# Output of a DFT surrogate for materials that may not exist (not calculations)

| compound | symmetry | case | theory | remark | result |
|---|---|---|---|---|---|
| TiO2(110) [P42/mnm]/SiO2(001) [I-42d] heterojunction | - | - | ML-r²SCAN+rVV10 with HSE06 band edges | - | hole barrier from TiO2 into SiO2 1.05 eV |
| BaBiSbO6 | P-31c | lead-for-bismuth substitution (Pb_Bi) | ML-r²SCAN with HSE06 band edges | further charges may be stable | (-/0) defect level above the top of the valence band 1.67 eV |
| Si0.625Ge0.375/AlAs0.6875P0.3125 on GaAs(001) | - | - | ML-HSE06 + SOC | this method failed a lab check | hole barrier from Si0.625Ge0.375 into AlAs0.6875P0.3125 0.82 eV |
| LaAl0.75Lu0.25O3/BaTiO3 on K0.5Na0.5TaO3(001) | - | - | an ML model of a dielectric-dependent hybrid + SOC | this method failed a lab check | electron barrier from LaAl0.75Lu0.25O3 into BaTiO3 -2.84 eV |
| ordered W0.875Mo0.125Se2 | P-6m2 | rhenium-for-tungsten substitution (Re_W) | ML-r²SCAN+rVV10 with HSE06 band edges | further charges may be stable | (0/+) defect level above the top of the valence band 1.03 eV |
| Cu2Be4O5 | C2 | - | ML-HSE06, on the structure from r²SCAN | - | high-frequency dielectric constant 3.94 |
| single-layer GaSe contacted by Au(111) | - | - | ML-r²SCAN+rVV10 with HSE06 band edges | this method failed a lab check | n-type barrier height 1.03 eV |
| Ba2CoPdN | P4/mmm | - | ML-r2SCAN | - | estimated energy band gap 0.00 eV |
| Zn2Sc2O5 | C2/c | neutral O vacancy, O-rich | ML-r²SCAN+U | - | energy of formation 4.90 eV |
| junction between InAlSb (31.25% In) and In0.25Al0.75As0.375Sb0.625 grown on GaSb(001) | - | - | ML-HSE06 + SOC | this method failed a lab check | hole barrier from In0.3125Al0.6875Sb into In0.25Al0.75As0.375Sb0.625 0.32 eV |
| RuAl(110)/rock salt-structured KBr(110) interface | - | - | ML-r²SCAN+rVV10 | this method failed a lab check | reversible work per unit area to separate the interface into two free surfaces 0.50 J/m2 |
| Be2SnGeP4 | I-4 | at 300 K | ML-r2SCAN | - | κL (isotopically pure) 45 W/m·K |
| NaYCo2F8 | Cmmm | - | ML-r²SCAN+U | - | estimated energy band gap 4.02 eV |
| K2Pd2Sb | C2/c | - | ML-r2SCAN | - | bulk resistivity at room temperature 53 uOhm cm |
| bilayer CuSe | - | - | ML-r²SCAN+rVV10 | this method failed a lab check | energy per unit area required to separate the layers 0.374 J/m2 |
| amorphous B0.6Ba0.4O1.11N0.12 on InGaP2 | - | - | ML-r²SCAN with hybrid band edges | a learned potential made the glass; this method failed a lab check | electron barrier from InGaP2 into B0.6Ba0.4O1.11N0.12 2.20 eV |
| Ti15Sn4WO40 | P1 | neutral Sn vacancy, Sn-rich | ML-r²SCAN+U | - | energy of formation 1.40 eV |
| HfGa2/O-terminated diamond(001) interface | - | - | ML-r2SCAN | - | interface energy per unit area -3.97 J/m2 |
| NaSbO3/SrSnO3 on PbHfO3(001) | - | - | an ML model of a dielectric-dependent hybrid + SOC | this method failed a lab check | hole barrier from NaSbO3 into SrSnO3 0.25 eV |
| W7ReC8 | P-6m2 | - | ML-r2SCAN | - | formation energy per atom -0.13 eV atom⁻¹ |
| single-layer HfSe2 contacted by Tl(10-10) | - | - | ML-r²SCAN+rVV10 with HSE06 band edges | this method failed a lab check | n-type barrier height 0.18 eV |
| amorphous silicon magnesium oxynitride (Si0.8Mg0.2O0.938N0.575) | - | - | an ML model of a learned potential | - | mass per unit volume 2.68 g cm⁻³ |
| Y5Hf3Ti2Al20 | C2/m | (110) surface | ML-r2SCAN | - | work function Φ 4.03 eV |
| Ti4O5(001) grown on Cu(100) | - | - | ML-r²SCAN+rVV10 | this method failed a lab check | work per unit area to separate the interface into two free surfaces 1.89 J/m2 |
| PdSi/Ga2AsP(110) interface | - | - | ML-r2SCAN | - | interface energy per unit area 0.83 J/m2 |
| P63/mmc Ru(10-10) on F-43m GaP(110), fit 3 | - | - | ML-r²SCAN+rVV10 with HSE06 band edges | this method failed a lab check | n-type barrier height 1.11 eV |
| Sn(100)/SiC(10−10) (4H type) interface | - | - | ML-r²SCAN+rVV10 | this method failed a lab check | reversible work per unit area to separate the interface into two free surfaces 2.12 J/m2 |
| ZrGe(110) grown on hexagonal CdS(10-10) | - | - | ML-r²SCAN+rVV10 | this method failed a lab check | work per unit area to separate the interface into two free surfaces 1.16 J/m2 |
| Hf solute in Ag at 400 K | - | - | ML-r2SCAN | - | free energy of solute segregation to grain boundaries -0.13 eV |
| CuAu(101) on Li2CO3(001) (zabuyelite structure) | - | - | ML-r²SCAN+rVV10 with HSE06 band edges | - | n-type barrier height 4.33 eV |
| amorphous In74Ta17B9 oxide | - | - | ML-r2SCAN | a learned potential made the glass | static relative permittivity 16.7 |
| In/N-terminated diamond(111) interface | - | - | ML-r2SCAN | - | interface energy per unit area 3.74 J/m2 |